Predictions of a model fitted to DFT (not first-principles results)

With ML-DFT-r2SCAN, we obtain for ThAlSi2 [P-6m2] an interband contribution to ε2 at 0.75 eV of 36.5.
With ML-DFT-r2SCAN, we obtain for MnAl24Fe3 [Fm-3m] an interband contribution to ε2 at 0.75 eV of 79.
With ML-DFT-r2SCAN, we obtain for Hf6IrBi2 [P-62m] an interband contribution to ε2 at 0.75 eV of 33.6.
With ML-DFT-r2SCAN, we obtain for IrZn2Sn6 [Immm] an interband contribution to ε2 at 0.75 eV of 64.
With ML-DFT-r2SCAN, we obtain for Sc5Co2AuIn2 [P4/mbm] an interband contribution to ε2 at 0.75 eV of 46.2.
Calculations on La3Se2S [P-3m1] with ML-DFT-r2SCAN yield an interband contribution to ε2 at 0.75 eV of 5.8.
With ML-DFT-r2SCAN, we obtain for Hf2SnP [Pm-3m] an interband contribution to ε2 at 0.75 eV of 27.5.
With ML-DFT-r2SCAN, we obtain for Fe10CoPt8Rh [P-42m] an interband contribution to ε2 at 0.75 eV of 23.9.
With ML-DFT-r2SCAN, we obtain for La3RuAl [P-1] an interband contribution to ε2 at 0.75 eV of 50.0.
Calculations on Ca6Ag2In [Fmmm] with ML-DFT-r2SCAN yield an interband contribution to ε2 at 0.75 eV of 44.4.
With ML-DFT-r2SCAN, we obtain for PuCu2 [R-3] an interband contribution to ε2 at 0.75 eV of 64.
Calculations on Zr10Sc2Mn17Cu3Si6 [P-62m] with ML-DFT-r2SCAN yield an interband contribution to ε2 at 0.75 eV of 46.0.
Calculations on LaPdIn [P4/nbm] with ML-DFT-r2SCAN yield an interband contribution to ε2 at 0.75 eV of 36.9.
With ML-DFT-r2SCAN, we obtain for Zn2Cr3Al [Cmmm] an interband contribution to ε2 at 0.75 eV of 18.8.
Calculations on SrNi5Sb2 [Immm] with ML-DFT-r2SCAN yield an interband contribution to ε2 at 0.75 eV of 46.4.
With ML-DFT-r2SCAN, we obtain for AlGa8CuSn3Pt2 [I-43m] an interband contribution to ε2 at 0.75 eV of 65.